Rough figures, taken from calculations and perturbed at random

approximate HSE06 run on diamond cubic silicon, complex of an interstitial F atom and a substitutional Se dopant finished: binding energy of the complex (energy cost of separating the pair) for neutral pair from neutral constituents = 1.44 eV
approximate HSE06 run on diamond (carbon), complex of the vacancy and a substitutional O dopant finished: binding energy of the complex (energy cost of separating the pair) for O_C (q = +1) + v_C (q = 0) → (O_C–v_C) (q = +1) = 5.2 eV
approximate r²SCAN run on ordered zinc-blende Si0.5Ge0.5, Li_i diffusion, 1+ charge state finished: migration barrier in all three dimensions = 0.55 eV
approximate HSE06 run on InGaZnO4 (IGZO) (P2/m), complex of an interstitial F atom and a substitutional Mg impurity at the Zn site, compositionally ordered alloy (remark: Mg_Zn–F_i(+1) can rearrange into a lower defect; Mg_Zn–F_i can rearrange into a lower defect; the host may rearrange around Mg_Zn–F_i(+1)) finished: charge-state transition level (+2/+1) referenced to the VBM = 0.46 eV
approximate HSE06 run on hexagonal lanthanum oxide (P-3m1), complex of a missing O atom and a missing La atom (remark: v_La–v_O(-5) may not be converged) finished: charge-state transition level (-3/-5) referenced to the VBM = 5.14 eV
approximate HSE06 run on corundum (alumina), complex of a substitutional Y impurity at the Al site and a substitutional F impurity at the O site (remark: some electrons of F_O–Y_Al(-2) may be the host's own) finished: charge-state transition level (-1/-2) referenced to the VBM = 7.33 eV
approximate HSE06 run on 4H-silicon carbide, complex of a missing C atom and a substitutional N impurity at the C site finished: binding energy of the complex (energy cost of separating the pair) for N_C (q = +1) + v_C (q = +1) → (N_C–v_C) (q = +2) = -0.75 eV
approximate HSE06 run on zinc-blende InP (F-43m), S on P's site next to interstitial H finished: charge-state transition level (+2/0) referenced to the VBM = 0.76 eV
approximate HSE06 run on cubic gallium antimonide, complex of an interstitial H atom and a missing Sb atom (remark: v_Sb–H_i can rearrange into a lower defect) finished: charge-state transition level (+2/0) referenced to the VBM = -0.35 eV
approximate HSE06 run on HfO2 (hafnium oxide) (Pca21), complex of an interstitial H atom and a substitutional Y impurity at the Hf site finished: binding energy of the complex (energy cost of separating the pair) for Y_Hf (q = -1) + H_i (q = -1) → (Y_Hf–H_i) (q = -2) = 0.29 eV
approximate HSE06 run on rutile titanium dioxide, F_i diffusion, 1+ charge state (remark: At the highest saddle the closed shell isn't the lowest electronic state) finished: [1 -1 0] migration barrier = 2.66 eV
approximate HSE06 run on α-quartz silica, complex of an interstitial F atom and a substitutional Zr impurity at the Si site (remark: Zr_Si–F_i can rearrange into a lower defect; F_i can rearrange into a lower defect) finished: binding energy of the complex (energy cost of separating the pair) for Zr_Si (q = 0) + F_i (q = 0) → (Zr_Si–F_i) (q = 0) = 0.81 eV
approximate HSE06 run on diamond-cubic germanium (Fd-3m), complex of an interstitial H atom and a substitutional C dopant finished: binding energy of the complex (energy cost of separating the pair) for EF at the VBM = 0.92 eV
approximate HSE06 run on beta-Ga2O3 (C2/m), Li on Ga's site next to Sn on Ga's site finished: binding energy of the complex (energy cost of separating the pair) for Fermi level at the host's own trapped hole's level = -0.11 eV
approximate HSE06 run on C-type scandium oxide, complex of an interstitial H atom and a missing Sc atom finished: charge-state transition level (-2/-4) referenced to the VBM = 5.26 eV
approximate HSE06 run on 2H-WS2 (P63/mmc), Cl on S's site next to O on S's site finished: binding energy of the complex (energy cost of separating the pair) for neutral pair from neutral constituents = 0 eV
approximate HSE06 run on α-gallium nitride, complex of interstitial Ga and a substitutional In impurity at the Ga site finished: binding energy of the complex (energy cost of separating the pair) for In_Ga (q = 0) + Ga_i (q = +1) → (In_Ga–Ga_i) (q = +1) = 0.56 eV
approximate HSE06 run on alpha-SnO (P4/nmm), In on Sn's site next to Na on Sn's site finished: charge-state transition level (0/-2) under the CBM = 0.47 eV
approximate HSE06 run on wurtzite aluminum nitride (P63mc), complex of a substitutional S impurity at the N site and a substitutional Li impurity at the Al site finished: charge-state transition level (0/-1) referenced to the VBM = 1.64 eV
approximate HSE06 run on cubic boron arsenide, complex of a substitutional Be impurity at the B site and As on the B site finished: binding energy of the complex (energy cost of separating the pair) for EF at the VBM = 0.75 eV
approximate HSE06 run on rhombohedral lanthanum aluminate, complex of a missing Al atom and a substitutional N impurity at the O site finished: binding energy of the complex (energy cost of separating the pair) for N_O (q = 0) + v_Al (q = -3) → (N_O–v_Al) (q = -3) = -0.58 eV
approximate r²SCAN run on bulk 2H-tungsten diselenide, Ge_i diffusion, 2+ charge state (remark: r2SCAN's barrier changed by -0.14 eV from the smaller supercell to the larger, so it may not be converged in the cell's size) finished: barrier to migration along the (0 0 1) plane = 1.2 eV
approximate HSE06 run on hafnon (hafnium silicate), complex of a missing Hf atom and Si on the Hf site (remark: the host may rearrange around Si_Hf–v_Hf(+1); the host may rearrange around v_Hf(+1)) finished: binding energy of the complex (energy cost of separating the pair) for Si_Hf (q = 0) + v_Hf (q = +1) → (Si_Hf–v_Hf) (q = +1) = 1.34 eV
approximate HSE06 run on molybdenite (molybdenum disulfide) (P63/mmc), complex of a substitutional W impurity at the Mo site and a substitutional F impurity at the S site finished: charge-state transition level (0/-1) referenced to the VBM = 1.65 eV